(100) Mo$_{2}$Dy$_{5}$O$_{12}$ surface (C2, monoclinic); ML-r2SCAN (remark: 4f levels left out); ionization energy 2.97 eV
OsCd$_{2}$HfBr$_{4}$ (P$\bar{1}$, triclinic); ML-r2SCAN+rVV10; mean electron effective mass 1.29 m_e
(001) SnMo$_{2}$TaN surface (P4/nmm, tetragonal); ML-r2SCAN; work function 4.61 eV
SrAs$_{2}$P (C2/m, monoclinic); ML-r2SCAN; predicted band gap 0.14 eV
(100) MoAl$_{2}$Te$_{3}$O$_{12}$ surface (Pnma, orthorhombic); ML-r2SCAN+rVV10; ionization energy 7.28 eV
X2 oxyorthosilicate-type Y$_{2}$SiO$_{5}$(001)/CoAl(110) interface; ML-r2SCAN+rVV10 with HSE06 band edges; electron barrier 3.15 eV
Au$_{5}$CuMg$_{4}$ (C2/m, monoclinic); ML-r2SCAN; formation energy -0.47 eV/atom
In$_{2}$Sr$_{10}$K$_{3}$Sb$_{11}$ (Cmcm, orthorhombic); ML-r2SCAN+rVV10; formation energy -1.03 eV/atom
(01$\bar{1}$8) VZr$_{2}$C$_{2}$ surface (R$\bar{3}$m, rhombohedral); ML-r2SCAN; work function 3.44 eV
Ti2In2N (P-3m1), (10-13) surface; ML-r2SCAN+rVV10; surface energy 1.34 J/m2
Sc2O(SeO4)2 (Pca21); ML-HSE06; predicted band gap 5.54 eV
SnZnHfBa$_{5}$S$_{9}$ (Cmmm, orthorhombic); ML-r2SCAN+rVV10; bulk modulus 54 GPa